Neural-network predictions for real and hypothetical materials.

[ML-r²SCAN+rVV10] Rb2Ce7In14GeSb7Se17 (I-4m2): estimated electronic band gap = 0.00 eV
[ML-DFT (r2SCAN)] Dy4 Ir1 Ni3 (Pmm2) (remark: 4f levels left out): estimated electronic band gap = 0.00 eV
[ML-r²SCAN+rVV10] Ca1 La2 Se4 Sr1 (P2/m): estimated electronic band gap = 0.00 eV
[ML-DFT (r2SCAN)] Mo1 Na3 Si6 W2 (P2₁/c): estimated electronic band gap = 0.00 eV
[ML-DFT (r2SCAN)] W2Fe3Ru (P63/mmc): estimated electronic band gap = 0.00 eV
[ML-DFT (r2SCAN)] Be7 N8 W1 Zr1 (P2₁2₁2₁): estimated electronic band gap = 2.80 eV
[ML-DFT (r2SCAN)] C1 Rh3 Sr1 (Pm3̄m): estimated electronic band gap = 0.00 eV
[ML-r²SCAN+U] RbCr2Ni3B3O13 (P2/m): estimated electronic band gap = 0.04 eV
[ML-r²SCAN+U] Cs2 Mn1 O10 S1 V2 (Pnna): estimated electronic band gap = 2.39 eV
[ML-DFT (r2SCAN)] Ca2 Ni2 Sn1 (Immm): estimated electronic band gap = 0.00 eV
[ML-r²SCAN+rVV10] As4 C4 Ti9 Zr3 (Cmcm): estimated electronic band gap = 0.00 eV
[ML-DFT (r2SCAN)] Ti2W2GaC3 (P63/mmc): estimated electronic band gap = 0.00 eV
[ML-DFT (r2SCAN)] Cu2 In3 Sc3 (P6̄2m): estimated electronic band gap = 0.00 eV
[ML-DFT (r2SCAN)] Cu3 In1 Rh1 S7 (Cmm2): estimated electronic band gap = 0.00 eV
[ML-DFT (r2SCAN)] Mg5Zn5Ir4Au2 (I4/mcm): estimated electronic band gap = 0.00 eV
[ML-DFT (r2SCAN)] Ac2 Ag4 Ca2 Zn9 (Cm): estimated electronic band gap = 0.00 eV
[ML-DFT (r2SCAN)] Au8 Pd2 Pt1 (C2/m): estimated electronic band gap = 0.00 eV
[ML-DFT (r2SCAN)] C2 Mn1 Pb1 Sn1 Zn1 (C2): estimated electronic band gap = 0.00 eV
[ML-DFT (r2SCAN)] Hf2 Ni4 Sr4 Ta9 W2 (P1): estimated electronic band gap = 0.00 eV
[ML-r²SCAN+U] LuZn2O4 (Pm): estimated electronic band gap = 0.53 eV
[ML-DFT (r2SCAN)] Ge3 Ir2 Pt1 Rb2 (P4̄2m): estimated electronic band gap = 0.00 eV
[ML-DFT (r2SCAN)] Mg2 Pd8 Se1 (Immm): estimated electronic band gap = 0.00 eV
[ML-DFT (r2SCAN)] NaLi3Re2O4F8 (I41/a): estimated electronic band gap = 1.25 eV
[ML-DFT (r2SCAN)] BaAuInAl (P4/mmm): estimated electronic band gap = 0.00 eV